| Crystal | Symmetry | Case | Method | Result |
|---|---|---|---|---|
| CaMg2As2 | P-3m1 | (10-12) surface, from the bulk band edges | ML-r²SCAN+rVV10 | ionization energy 4.13 eV |
| La6GaSn2 | P-62m | - | ML-r2SCAN | elastic shear modulus 21.2 GPa |